Estimated by a model fitted to DFT

corundum (Al2O3), lanthanum in place of one aluminum atom next to a chromium atom at an interstitial site; ML-estimated HSE06; binding energy at E_F = the valence band's top: -0.65 eV
bulk hexagonal BN, extra, interstitial Cu atom beside the N vacancy; ML-HSE06; complex binding energy with E_F at the conduction band's bottom: 2.58 eV
2H-MoS2 (P63/mmc), P_Mo-Zn_Mo pair; ML-HSE06; binding energy of the 0 complex: 0.58 eV
α-quartz SiO2, interstitial O atom with one Li atom in an interstitial position as its nearest neighbour; ML-estimated HSE06; binding energy (positive if they attract) (Li_i(+1) + O_i(-2) → Li_i–O_i(-1)): 3.05 eV
litharge-type SnO, In on Sn's site next to Sr on Sn's site; surrogate HSE06; pair binding energy for a Fermi level at the conduction band's bottom: -0.03 eV
SiGe, ordered as zinc blende (the real alloy is random), complex of Au occupying one Si site and Mg substituting for Si at nearest-neighbour separation; ML-predicted HSE06; binding energy of the neutral pair: 0.41 eV
zinc-blende ZnSe (F-43m), Mn at a Zn site paired with a Zn interstitial; surrogate HSE06; binding energy at E_F = the conduction band's bottom: 0.92 eV
wurtzite AlN (P63mc), complex of a Br atom occupying a N site and C replacing a N atom; ML-estimated HSE06; binding energy in the neutral charge state: 3.26 eV
polar orthorhombic HfO2, nearest-neighbour configuration of Si substituting for O and one Ca atom in place of a host Hf atom; ML-HSE06; binding energy (positive if they attract) (Ca_Hf(-2) + Si_O(+4) → Ca_Hf–Si_O(+2)): 2.27 eV
MgO (Fm-3m), In on Mg's site next to Li on Mg's site; ML-predicted HSE06; binding energy in the neutral charge state: 6.18 eV
orthorhombic Si2N2O, Al atom occupying a Si site next to a Li atom occupying a Si site; surrogate HSE06; reaction energy gain for Al_Si(-1) + Li_Si(-2) → Al_Si–Li_Si(-3): -0.98 eV
zircon (ZrSiO4), complex of Mg replacing a Si atom and a Li atom at an interstitial site; ML-HSE06; binding energy (positive if they attract) (between neutral defects): 5.54 eV